formula, theory, remark, density [g cm⁻³]
amorphous Sb20Al10Ge8Se62, ML-r²SCAN+rVV10, a learned potential made the glass, 4.6